Values estimated by a neural network for real and hypothetical materials (not simulated directly)

[ML-r2SCAN] Cu2CdSiTeS3 (Pmn21): compression modulus = 70 GPa
[ML-r2SCAN] Nb2MoTe4 (P-1), Mo and Nb on each other's sites, charge: 0: formation energy of a close antisite pair = 0.90 eV